Formula; Symmetry; System; Theory; Result
interface between rhodium (111) and barium oxide (001); -; -; ML-r²SCAN+rVV10 with HSE06 band edges; n-type barrier height 1.74 eV
AsSbO4; C2/c; carriers: holes; ML-HSE06 with spin-orbit coupling where it matters, averaged at 300 K, over all directions; HSE06 mean hole effective mass m_h* 1.40 m_0